amorphous Ge53Si9Te26Se12 by ML-r²SCAN with HSE06's shift (remark: a learned potential made the glass; this method failed a lab check) => estimated Tauc gap 0.5 eV
a-Te73Ga12Sn10In5 by ML-r²SCAN with HSE06's shift (remark: a learned potential made the glass; this method failed a lab check) => estimated Tauc gap 0.5 eV